Surrogate-model predictions

ML-predicted HSE06 run on zincblende InP, Co at an interstitial site next to Cu at an interstitial site finished: binding energy E_b (energy released on pairing) for n-type limit, E_F = E_c = -0.12 eV
estimated HSE06 run on Si-I, substitutional P next to Cu at an interstitial site finished: binding energy E_b (energy released on pairing) for P_{Si}¹⁺ + Cuᵢ⁰ ⇌ (P_{Si}–Cuᵢ)¹⁺ = 0.05 eV
ML-predicted HSE06 run on zincblende SiC, substitutional Ta on the Si site next to K at an interstitial site finished: binding energy E_b (energy released on pairing) for neutral pair from neutral constituents = -0.21 eV
surrogate HSE06 run on monoclinic ZrO₂ (P2₁/c), substitutional Mo on the Zr site next to substitutional Si on the Zr site finished: binding energy E_b (energy released on pairing) for Mo_{Zr}²⁺ + Si_{Zr}¹⁺ ⇌ (Mo_{Zr}–Si_{Zr})³⁺ = 0.18 eV
ML-estimated HSE06 run on wurtzite AlN (P6₃mc), substitutional In on the Al site next to substitutional Li on the Al site finished: binding energy E_b (energy released on pairing) for In_{Al}⁰ + Li_{Al}⁰ ⇌ (In_{Al}–Li_{Al})⁰ = 0.08 eV
ML-predicted HSE06 run on zircon-type ZrSiO₄, substitutional Ga on the Si site next to substitutional Ti on the Si site finished: binding energy E_b (energy released on pairing) for Ga_{Si}¹⁺ + Ti_{Si}⁰ ⇌ (Ga_{Si}–Ti_{Si})¹⁺ = 0.19 eV
ML-HSE06 run on alpha-quartz GeO2 (P3121), In on Ge's site next to interstitial C finished: binding energy E_b (energy released on pairing) for In_{Ge}¹⁻ + Cᵢ¹⁺ ⇌ (In_{Ge}–Cᵢ)⁰ = 1.3 eV
ML-predicted HSE06 run on HfO2 (Pca21), Si on Hf's site next to W on Hf's site (remark: shallow levels aren't counted) finished: (4−/5−) defect level above the top of the valence band = 5.44 eV